Estimated by a model fitted to DFT

Compound & Theory & Remark & Work of separation [J m-2] \\
\hline
face-centered cubic Ag(100)/hexagonal CrSb(10-10) junction & ML-estimated r2SCAN+rVV10 & - & 1.45 \\
V-terminated A15-type V$_3$Si(001) with a Sr(111) overlayer & ML-estimated r2SCAN+rVV10 & this method has passed no lab check, and failed one on pairs that react & 1.62 \\
I41md NbP(001) on I4/mcm Fe2B(001) & ML-estimated r2SCAN+rVV10 & - & 4.76 \\
bct In(101)/hexagonal Zr(10-11) junction & ML-estimated r2SCAN+rVV10 & - & 2.8 \\
Fm-3m Ca(110) on Fm-3m Pt(111) & ML-estimated r2SCAN+rVV10 & - & 3.61 \\
hexagonal Tc(10-11)/orthorhombic perovskite NdRhO$_3$(100) junction & ML-estimated r2SCAN+rVV10 & this method failed a lab check: work of separation & 3.72 \\
R-3c Cr2O3(0001) on F-43m CdS(111)A & ML-estimated r2SCAN+rVV10 & - & 1.01 \\
orthorhombic Pd$_7$Se$_4$(010)/cubic ThN(100) junction & ML-estimated r2SCAN+rVV10 & - & 2.82 \\
wurtzite CuI(10-10)/cubic InP(111)A junction & ML-estimated r2SCAN+rVV10 & - & 0.59 \\
α-W(111)/cubic GaSb(111)B junction & ML-estimated r2SCAN+rVV10 & this method failed a lab check: work of separation & 3.44 \\
TaN(10−11) (ε-TaN type) with a Pb(001) overlayer & ML-estimated r2SCAN+rVV10 & this method has passed no lab check, and failed one on pairs that react & 1.39 \\
orthorhombic ScGe(111)/hexagonal BN(0001) junction & ML-estimated r2SCAN+rVV10 & this method failed a lab check: work of separation & 0.29 \\
Fm-3m TiC(100) on C2/m Nb6C5(021) & ML-estimated r2SCAN+rVV10 & - & 2.21 \\
Pmn21 WTe2(001) on I41/amd YVO4(100) & ML-estimated r2SCAN+rVV10 & this method failed a lab check: work of separation & 0.34 \\
orthorhombic ZrPtGe(001)/CuAu-I-type MnPt(001) junction & ML-estimated r2SCAN+rVV10 & - & 3.91 \\
cubic V$_3$Si(111)/tetragonal Sn(100) junction & ML-estimated r2SCAN+rVV10 & - & 2.94 \\
P-3m1 TiTe2(0001) on Fm-3m Pt(111) & ML-estimated r2SCAN+rVV10 & - & 1.52 \\
tetragonal YB$_4$(100)/rhombohedral PtTe(0001) junction & ML-estimated r2SCAN+rVV10 & - & 1.55 \\
Pm-3m PrHg(111) on Fd-3m Ge(100) & ML-estimated r2SCAN+rVV10 & this method failed a lab check: work of separation & 2.28 \\
thortveitite-type Y$_2$Si$_2$O$_7$(110) with an Au(001) overlayer & ML-estimated r2SCAN+rVV10 & this method failed a lab check: a work of adhesion's change between two substrates & 0.73 \\
orthorhombic YGe$_3$(010)/orthorhombic Y$_3$Ge$_5$(011) junction & ML-estimated r2SCAN+rVV10 & - & 2.14 \\
W5Si3-type Mo$_5$Si$_3$(101) with a Tl(0001) overlayer & ML-estimated r2SCAN+rVV10 & this method has passed no lab check, and failed one on pairs that react & 1.74 \\
NaCl-type HoS(100)/cubic Ca$_3$SnO(110) junction & ML-estimated r2SCAN+rVV10 & this method failed a lab check: work of separation & 0.77 \\
full-Heusler Co$_2$FeAl(100)/cubic Ir(111) junction & ML-estimated r2SCAN+rVV10 & - & 5.07 \\